amorphous yttrium zirconium oxide (Zr/(Y+Zr) = 0.2) by ML-r2SCAN with HSE06's shift (remark: a learned potential made the glass; this method failed a lab check) => refractive index at 633 nm 2.023